{"compound": "amorphous 46TeO2–43SrO–11MgO (mol%)", "method": "an ML model of a learned potential", "density [g/cm3]": 4.5}
{"compound": "AgIO2F2", "space_group": "Cmcm", "method": "ML-HSE06 hybrid DFT", "predicted band gap [eV]": 4.2}
{"compound": "(11-1) KGa2TaO6 surface", "space_group": "C2/c, no. 15", "method": "an ML model of the study of adsorption in HSE06 (starting from r²SCAN's structures)", "E_ads(F) from HSE06 [eV]": 1.2}
{"compound": "film of crystalline Zr3HfN4 on a-Al2O3, with 7 interfacial O atoms per nm²", "method": "ML-r2SCAN meta-GGA", "remark": "a learned potential made the glass", "unrelaxed work of separation [J m⁻²]": 4.1}
{"compound": "Tm2ZrO5", "space_group": "C2/m", "system": "(001) surface", "method": "ML-r2SCAN meta-GGA", "surface formation energy [J m⁻²]": 0.9}
{"compound": "MgZnS2", "space_group": "Pmn21, no. 31", "method": "ML-HSE06 hybrid DFT", "predicted band gap [eV]": 3.9}
{"compound": "Ir(111) on a TiAl-terminated Ti3AlC(111) substrate", "method": "ML-r²SCAN+rVV10", "remark": "this method failed a lab check", "work of separation [J m⁻²]": 6.2}
{"compound": "rhombohedral BaTiO3(11-20) on top of tetragonal Ta2Se(001)", "method": "ML-r²SCAN+rVV10", "remark": "this method failed a lab check", "work of separation [J m⁻²]": 0.5}
{"compound": "Mo3Sn on amorphous HfO2", "method": "ML-r2SCAN meta-GGA", "remark": "a learned potential made the glass; this method failed a lab check", "effective work function [eV]": 4.1}
{"compound": "SrCaInN2H", "space_group": "Pnma, no. 62", "method": "ML-r2SCAN meta-GGA", "electronic contribution to the dielectric constant from r2SCAN": 5.9}
{"compound": "U2Ga", "space_group": "P6/mmm", "system": "(10-11) surface", "method": "ML-r2SCAN meta-GGA", "electron work function [eV]": 3.4}
{"compound": "BeSn2As2", "space_group": "R-3m", "method": "ML-r2SCAN meta-GGA", "predicted band gap [eV]": 0.0}
{"compound": "(102) CuMn2InS4 surface", "space_group": "I-42m, no. 121", "method": "an ML model of the study of adsorption in HSE06+D4 (starting from r²SCAN's structures)", "OH adsorption energy (HSE06+D4) [eV]": 0.5}
{"compound": "As2PH6C5Br", "space_group": "P-1, no. 2", "method": "ML-r²SCAN+rVV10", "hole effective mass mh* [m0]": 4}
{"compound": "Ti2Ni2AlBi", "space_group": "I-42d, no. 122", "system": "Fe_Bi defect", "method": "ML-r²SCAN with HSE06 band edges", "remark": "further charges may be stable", "(+/0) charge transition level above the VBM [eV]": 0.2}
{"compound": "(104) SrFePtSn2 surface", "space_group": "P4/nmm, no. 129", "method": "ML-r2SCAN meta-GGA", "surface formation energy [J m⁻²]": 0.9}
{"compound": "Zn4SeS3", "space_group": "R3m", "system": "F on S's site, in the growth that favours it most", "method": "ML-r²SCAN with HSE06 band edges", "remark": "further charges may be stable", "defect formation energy E^f for a mid-gap Fermi level [eV]": 1.2}
{"compound": "HfNi4As4", "space_group": "I4mm, no. 107", "method": "ML-r²SCAN+rVV10", "plasma frequency ωp [eV]": 3.8}
{"compound": "amorphous 81.7SiO2–11.2Al2O3–7.1Y2O3 (mol%)", "method": "ML-r2SCAN meta-GGA", "remark": "a learned potential made the glass", "predicted energy gap including band tails [eV]": 4.8}
{"compound": "amorphous 76WO3–19TiO2–5MgO (mol%)", "method": "ML-r2SCAN meta-GGA", "remark": "a learned potential made the glass", "static dielectric constant": 13}
{"compound": "SbAsO3", "space_group": "Pnma", "method": "ML-r²SCAN+rVV10", "effective mass of electrons [m0]": 1.0}
{"compound": "RbCs3Sc2O5", "space_group": "Cmcm", "method": "ML-HSE06 hybrid DFT", "static dielectric constant κ": 12}
{"compound": "hexagonal HfB2(10-11) on top of orthorhombic CuSe2(010)", "method": "ML-r²SCAN+rVV10", "remark": "this method failed a lab check", "work of separation [J m⁻²]": 2.1}
{"compound": "R-3c CaCO3(10-14) on Cmcm Ta3N5(110)", "method": "ML-r²SCAN+rVV10", "remark": "this method failed a lab check", "work of separation [J m⁻²]": 1.1}